crystal, space group, theory, result
RhBi2, Pma2, ML-r2SCAN meta-GGA, plasma energy 2.7 eV
cubic Ni4CaNdH7, "F-43m, no. 216", ML-r2SCAN meta-GGA, plasma energy 2.5 eV
triclinic GaFe4Mn, "P-1, no. 2", ML-r2SCAN meta-GGA, plasma energy 4.3 eV
orthorhombic RhZrSi, "Cmcm, no. 63", ML-r2SCAN meta-GGA, plasma energy 3.7 eV
hexagonal Ru2FeScC, "P-6, no. 174", ML-r2SCAN meta-GGA, plasma energy 2.5 eV
triclinic ordered Mg0.8Zn0.2In, "P-1, no. 2", ML-r2SCAN meta-GGA, plasma energy 7.8 eV
orthorhombic HfFeSr2O6, "Pbam, no. 55", ML-r2SCAN+U, plasma energy 1.8 eV
monoclinic NiTa2Se4S2, "C2/m, no. 12", ML-r2SCAN+rVV10, plasma energy 1.9 eV
Pd5As3, P2221, ML-r2SCAN meta-GGA, plasma energy 3.0 eV
monoclinic Zn2IrRu, "Cm, no. 8", ML-r2SCAN meta-GGA, plasma energy 4.5 eV
tetragonal SnAg3Ta4, "I4/mmm, no. 139", ML-r2SCAN meta-GGA, plasma energy 4.2 eV
orthorhombic CoFe3, "Pmc21, no. 26", "ML-r2SCAN, from the Fermi surface", average Drude plasma frequency 6.1 eV
tetragonal Fe12CrGe3, "P4222, no. 93", ML-r2SCAN meta-GGA, plasma energy 3.5 eV
tetragonal Nd4La6Sb10As15O5, "I4mm, no. 107", ML-r2SCAN meta-GGA, plasma energy 3.8 eV
Pd2AuZn5, I4/mmm, ML-r2SCAN meta-GGA, plasma energy 7.7 eV
tetragonal ScCu2CaSi, "P4/nmm, no. 129", ML-r2SCAN meta-GGA, plasma energy 3.4 eV
tetragonal Zn6NiTa, "I4/mmm, no. 139", ML-r2SCAN meta-GGA, plasma energy 4.5 eV
Ag15C4Ga, P4/mmm, ML-r2SCAN meta-GGA, plasma energy 5.0 eV
cubic MgCu4Gd, "F-43m, no. 216", ML-r2SCAN meta-GGA, plasma energy 3.9 eV
tetragonal HfNb4P5, "P4/mmm, no. 123", ML-r2SCAN meta-GGA, plasma energy 5.5 eV
NiAlSn, F-43m, ML-r2SCAN meta-GGA, plasma energy 7.2 eV
monoclinic Sr2Al9Si2Ni13, "C2/m, no. 12", ML-r2SCAN meta-GGA, plasma energy 3.5 eV
CaTi3Zr2Sb6, C2/m, ML-r2SCAN meta-GGA, plasma energy 2.6 eV
orthorhombic Sn2Zn5Sc5, "Pmn21, no. 31", ML-r2SCAN meta-GGA, plasma energy 2.6 eV
hexagonal PaB2, "P6/mmm, no. 191", ML-r2SCAN meta-GGA, plasma energy 5.3 eV
hexagonal Ga4Ti5, "P63/mcm, no. 193", ML-r2SCAN meta-GGA, plasma energy 2.3 eV
orthorhombic Pt2Ru4Eu5La5, "Cmce, no. 64", ML-r2SCAN meta-GGA, plasma energy 1.6 eV
monoclinic Rh4Ga2Zn3Al2Ca6, "Pm, no. 6", ML-r2SCAN meta-GGA, plasma energy 3.4 eV
orthorhombic Cu3Y2Sr4, "Pnma, no. 62", ML-r2SCAN+rVV10, plasma energy 1.6 eV
tetragonal Nb3Cu2B4Pt2C3, "P4/mmm, no. 123", ML-r2SCAN meta-GGA, plasma energy 4.2 eV
monoclinic NbTi2Se4, "C2/m, no. 12", ML-r2SCAN meta-GGA, plasma energy 1.7 eV
Sc4Mn3AlOs3Ru, Amm2, ML-r2SCAN meta-GGA, plasma energy 2.1 eV